{"compound": "MoC(10−10) with an AgMg(110) overlayer", "method": "ML-r²SCAN+rVV10", "remark": "this method failed a lab check", "work of separation W_sep [J/m²]": 2.68}
{"compound": "rhombohedral LiNbO3", "space_group": "R3c, no. 161", "system": "Li–Nb exchange defect, charge: 0", "method": "ML-DFT (r2SCAN)", "E_f (close antisite pair) [eV]": 1.82}
{"compound": "Pd4Cu3", "space_group": "I4/mmm", "method": "ML-DFT (r2SCAN)", "ωp [eV]": 5.70}
{"compound": "orthorhombic SiS2(100)/cubic Ge(111)", "method": "ML-r²SCAN+rVV10 with HSE06 band edges", "valence band offset ΔEv (positive if lower in Ge) [eV]": -2.58}
{"compound": "rhombohedral HfZn3CuPb3O12", "space_group": "R3m, no. 160", "method": "ML-PBE0", "remark": "without LO-TO splitting", "highest-frequency Γ mode without LO–TO splitting [1/cm]": 677}
{"compound": "cubic HfO2(111)/monoclinic PbTi3O7(001)", "method": "ML-r²SCAN+rVV10 with HSE06 band edges", "valence band offset ΔEv (positive if lower in PbTi3O7) [eV]": -0.71}
{"compound": "orthorhombic PrBS3", "space_group": "Pna21, no. 33", "method": "ML-hybrid DFT (HSE06)", "remark": "4f levels left out", "estimated energy gap [eV]": 3.34}
{"compound": "monoclinic K2SnBr6", "space_group": "P21/c, no. 14", "method": "ML-r²SCAN+rVV10", "hole effective mass [mₑ]": 3.19}